A fitted model's guesses for materials that may not exist (not calculations):

trigonal silver cadmium gallium fluoride AgCdGaF$_{6}$ in P-31c, No. 163 by ML-r²SCAN+U and HSE06 -> ion-clamped dielectric constant 2.3
triclinic Rb$_{2}$NaCr$_{2}$CuS$_{5}$ in P-1, No. 2 by ML-HSE06 -> ion-clamped dielectric constant 5.0